Estimated by a model fitted to DFT

We ran surrogate HSE06 on C on O's site next to interstitial Co in c-In2O3 (remark: shallow levels aren't counted) and found that its transition level for +5/+3 relative to the VBM is 1.56 eV. When a nearest-neighbor pair of interstitial Li and an Al atom occupying a Zn site in wurtzite ZnO is calculated with ML-predicted HSE06, the equilibrium binding energy at mid-gap is -0.59 eV. When a complex of lutetium substituting for hafnium and a tin atom occupying a silicon site in HfSiO4 (I41/amd) is calculated with ML-predicted HSE06, the binding energy when E_F lies at the conduction band's bottom is -0.45 eV. We ran estimated HSE06 on Mn at an interstitial site next to an extra F atom between lattice sites in MgO (Fm-3m) and found that its binding energy for F_i(-1) + Mn_i(-1) → F_i–Mn_i(-2) is 0.05 eV. When P on the W sublattice with Be substituting for W as its nearest neighbour in 2H-WSe2 (P63/mmc) is calculated with estimated HSE06, the binding energy (positive if they attract) (Be_W(-2) + P_W(-1) → Be_W–P_W(-3)) is -0.27 eV. We ran ML-r2SCAN on interstitial Co [0] in ZnS (zinc-blende) and found that its migration barrier is 0.41 eV. When N occupying one Al site paired with the Mg-on-Al substitution at nearest-neighbour distance in wurtzite AlN is calculated with ML-estimated HSE06, the binding energy (positive if they attract) (Mg_Al(-1) + N_Al(-1) → Mg_Al–N_Al(-2)) is 0.01 eV. We ran estimated HSE06 on In on Hf's site next to interstitial F in HfO2 (Pca21) and found that its energy released by the reaction In_Hf(-1) + F_i(0) → In_Hf–F_i(-1) is 0.25 eV. When a single Be atom replacing Ga and one S atom in place of a host P atom on neighbouring sites in cubic GaP is calculated with surrogate HSE06, the binding energy in the neutral charge state is 2.86 eV. We ran ML-estimated HSE06 on a S_C substitution next to an O atom at an interstitial site in C (Fd-3m) and found that its binding energy in the neutral charge state is 4.39 eV. We ran ML-predicted HSE06 on Al at a Si site next to a S atom occupying a N site in β-Si3N4 and found that its pair binding energy (Al_Si(0) + S_N(+1) → Al_Si–S_N(+1)) is 0.43 eV. When the H interstitial paired with N on the As sublattice at nearest-neighbour distance in zinc-blende AlAs is calculated with ML-estimated HSE06 (remark: shallow levels aren't counted), the +1/-1 ionization level above the VBM is 1.15 eV. When a vacancy on the Zn site beside Zr substituting for Zn in crystalline InGaZnO4, with Ga and Zn ordered in rows is calculated with ML-estimated HSE06, the pair binding energy (Zr_Zn(+2) + v_Zn(-2) → Zr_Zn–v_Zn(0)) is 1.81 eV. When S on interstitial sites carrying total charge -2 in LiTaO3 (rhombohedral) is calculated with surrogate r2SCAN, the energy barrier for diffusion (excluding formation) is 1.23 eV. We ran ML-HSE06 on a complex of substitutional carbon on the molybdenum sublattice and a hafnium atom occupying a molybdenum site in 2H-MoS2 and found that its binding energy of the pair in charge state -3 is -0.14 eV. We ran ML-predicted HSE06 on the first-neighbour pair formed by interstitial Cl and interstitial Si in 4H-SiC (P63mc) (remark: shallow levels aren't counted) and found that its ε(+1/-1) − E_V is 2.58 eV.